Calculated results with some random noise added

crystal	case	functional	(+1/0) level measured from the valence band maximum [eV]
baddeleyite-type HfO2	N on O's site next to interstitial Cu	approximate HSE06	2.1